CaLu2V2O9 in Cmc2_1, orthorhombic, Lu_Ca by ML-hybrid DFT (HSE06) (remark: further charges may be stable) => transition level above valence band (+1/0) 3.38 eV
orthorhombic Ca2Ge, H_i by ML-hybrid DFT (HSE06) (remark: further charges may be stable) => transition level above valence band (+1/0) 0.25 eV
SiO2 in P3_221, trigonal, N_Si by ML-hybrid DFT (HSE06) (remark: further charges may be stable) => transition level above valence band (+1/0) 2.60 eV
Mg3ZnO4 in Pmmm, F on O's site by ML-r2SCAN with HSE06 band edges (remark: further charges may be stable) => transition level above valence band (+1/0) 4.80 eV
ordered BaTe0.5S0.5 in R-3m, rhombohedral, La_Ba by ML-hybrid DFT (HSE06) (remark: further charges may be stable) => transition level above valence band (+1/0) 2.35 eV
CaYCuTeSe2 in Cmcm, Cl on Se's site by ML-r2SCAN+rVV10 with HSE06 band edges (remark: further charges may be stable) => transition level above valence band (+1/0) 1.39 eV
K3Sb in Fm-3m, Te on Sb's site by ML-hybrid DFT (HSE06) (remark: further charges may be stable) => transition level above valence band (+1/0) 1.53 eV
FrBe4As3 in P4/mmm, tetragonal, As_Fr by ML-hybrid DFT (HSE06) (remark: further charges may be stable) => transition level above valence band (+1/0) 0.27 eV
Sr4Sb2O in I4/mmm, tetragonal, V_Sb by ML-hybrid DFT (HSE06) (remark: further charges may be stable) => transition level above valence band (+1/0) 1.61 eV
Li2PdF5 in Cmcm, orthorhombic, Pd_F by ML-r2SCAN with HSE06 band edges (remark: further charges may be stable) => transition level above valence band (+1/0) 1.29 eV
K3Ce2YS6 in C2/m, monoclinic, V_S by ML-r2SCAN+rVV10 with HSE06 band edges (remark: further charges may be stable) => transition level above valence band (+1/0) 2.31 eV
K3IrO5 in P1, triclinic, Ir_i by ML-r2SCAN with HSE06 band edges (remark: further charges may be stable) => transition level above valence band (+1/0) 1.38 eV
tetragonal Sr2MgWO6, Fe_Sr by ML-r2SCAN with HSE06 band edges (remark: further charges may be stable) => transition level above valence band (+1/0) 2.33 eV
CaBi6V4O20 in P-1, Pm on Ca's site by ML-hybrid DFT (HSE06) (remark: further charges may be stable; 4f levels left out) => transition level above valence band (+1/0) 3.07 eV
CsHfSe2F in P2_1/m, monoclinic, V_F by ML-DD-RSH-CAM (remark: further charges may be stable) => transition level above valence band (+1/0) 2.94 eV
Mg2SnSiP4 in I-4, tetragonal, Pd_Sn by ML-hybrid DFT (HSE06) (remark: further charges may be stable) => transition level above valence band (+1/0) 0.47 eV
Sr2CaAl2As4 in C2/m, As vacancy by ML-r2SCAN+rVV10 with HSE06 band edges (remark: further charges may be stable) => transition level above valence band (+1/0) 0.88 eV
Hf2N2O in P-3m1, trigonal, N_i by ML-hybrid DFT (HSE06) (remark: further charges may be stable) => transition level above valence band (+1/0) 0.54 eV
SiSe2 in P2_1/c, monoclinic, I_Se by ML-r2SCAN+rVV10 with HSE06 band edges (remark: further charges may be stable) => transition level above valence band (+1/0) 1.90 eV
BaCa2Se3 in Cm, monoclinic, Cl_Se by ML-hybrid DFT (HSE06) (remark: further charges may be stable) => transition level above valence band (+1/0) 2.73 eV
Li2(OH)I in Pnma, orthorhombic, Ho_Li by ML-hybrid DFT (HSE06) (remark: further charges may be stable; 4f levels left out) => transition level above valence band (+1/0) 4.70 eV
TlAgTe in Pnma, orthorhombic, Mn_Ag by ML-hybrid DFT (HSE06) (remark: further charges may be stable) => transition level above valence band (+1/0) 1.01 eV
ordered In0.5Ga0.5N in I-42d, tetragonal, H_i by ML-hybrid DFT (HSE06) (remark: further charges may be stable) => transition level above valence band (+1/0) 1.50 eV
RbTlPtF6 in P312, trigonal, Rb_i by ML-hybrid DFT (HSE06) (remark: further charges may be stable) => transition level above valence band (+1/0) 2.91 eV
LiNbO3 in R-3, interstitial H by ML-DD-RSH-CAM (remark: further charges may be stable) => transition level above valence band (+1/0) 5.14 eV
YNbO4 in C2/c, monoclinic, Sn_Nb by ML-r2SCAN with HSE06 band edges (remark: further charges may be stable) => transition level above valence band (+1/0) 0.71 eV
Y2Se3 in C2/m, Mn on Y's site by ML-r2SCAN+rVV10 with HSE06 band edges (remark: further charges may be stable) => transition level above valence band (+1/0) 0.35 eV
ordered AlAs0.5P0.5 in P-4m2, tetragonal, As_i by ML-hybrid DFT (HSE06) (remark: further charges may be stable) => transition level above valence band (+1/0) 1.15 eV
Ba7Zr(BO3)6 in R-3, rhombohedral, V_B by ML-hybrid DFT (HSE06) (remark: further charges may be stable) => transition level above valence band (+1/0) 1.40 eV
Rb3Ac2AuS4 in P2/m, monoclinic, Dy_Ac by ML-hybrid DFT (HSE06) (remark: further charges may be stable; 4f levels left out) => transition level above valence band (+1/0) 0.12 eV
Sr3GaN3 in P63/m, La on Sr's site by ML-hybrid DFT (HSE06) (remark: further charges may be stable) => transition level above valence band (+1/0) 1.40 eV